Calculated results with some random noise added

Q: What does approximate HSE06 give for Sn on Hf's site next to interstitial N in monoclinic HfO2 (P21/c)?
A: The ε(1-/3-) − Ev is 3.58 eV.

Task: estimate the approximate HSE06 result for the (B_{Si}–Al_{Si}) defect complex in orthorhombic Si2N2O (Cmc2_1, no. 36).
Answer: ε(1+/0) − Ev 0.27 eV

Task: estimate the approximate HSE06 result for the (Ta_{Zr}–Mg_{Zr}) defect complex in monoclinic ZrO2 (P2_1/c, no. 14).
Answer: ε(1-/2-) − Ev 4.29 eV

Q: What does approximate HSE06 give for O on F's site next to interstitial H in CaF2 (Fm-3m)?
A: The ε(0/2-) − Ev is 7.88 eV.

Q: What does approximate HSE06 give for Mg on Sc's site next to Zr on Sc's site in cubic Sc2O3 (Ia-3)?
A: The ε(0/2-) − Ev is 5.45 eV.

Task: estimate the approximate HSE06 result for C on Si's site next to interstitial O in beta-Si3N4 (P63/m) (remark: C_Si–O_i(+2) can rearrange into a lower defect; C_Si–O_i(0) can rearrange into a lower defect; C_Si–O_i can rearrange into a lower defect; the host may rearrange around C_Si–O_i(+2)).
Answer: ε(2+/0) − Ev -0.28 eV

Task: estimate the approximate HSE06 result for interstitial Li in alpha-quartz SiO2 (P3221) (remark: the host may rearrange around Li_i(-1)).
Answer: ε(1+/1-) − Ev 7.05 eV

Task: estimate the approximate HSE06 result for B on C's site next to Mg on Si's site in 4H-SiC (P63mc) (remark: B_C–Mg_Si(+3) can rearrange into a lower defect; B_C–Mg_Si can rearrange into a lower defect).
Answer: ε(3+/1-) − Ev 0.72 eV

Q: What does approximate HSE06 give for the (Ge_{La}–F_{O}) defect complex in A-La2O3 (remark: the host may rearrange around F_O–Ge_La(-2))?
A: The ε(0/2-) − Ev is 4.3 eV.

Task: estimate the approximate HSE06 result for the (v_{Sr}–v_{Sr}) defect complex in tetragonal SrTiO3 (remark: sensitive to the host's soft mode; the perfect host can distort, which the reference lacks; the host may rearrange around v_Sr–v_Sr(0); the host may rearrange around v_Sr–v_Sr(-1)).
Answer: ε(0/1-) − Ev 1.06 eV

Q: What does approximate HSE06 give for the (Zn_{Si}–Bi_{Si}) defect complex in diamond cubic Si (Fd-3m, no. 227)?
A: The ε(0/1-) − Ev is -0.07 eV.

Task: estimate the approximate HSE06 result for the (Zn_{Al}–Y_{Al}) defect complex in corundum (Al2O3).
Answer: ε(2+/1+) − Ev 0.25 eV

Q: What does approximate HSE06 give for Ga_{As} in zinc-blende GaAs (F-43m, no. 216)?
A: The ε(0/1-) − Ev is 0.71 eV.

Task: estimate the approximate HSE06 result for the (F_{i}–Mg_{Ga}) defect complex in α-GaN (remark: Mg_Ga–F_i can rearrange into a lower defect).
Answer: ε(0/1-) − Ev 1.05 eV

Task: estimate the approximate HSE06 result for La vacancy in rhombohedral LaAlO3 (R-3c).
Answer: ε(0/1-) − Ev -0.49 eV

Task: estimate the approximate HSE06 result for the (S_{O}–Na_{Zn}) defect complex in B4 ZnO.
Answer: ε(1+/1-) − Ev 0.87 eV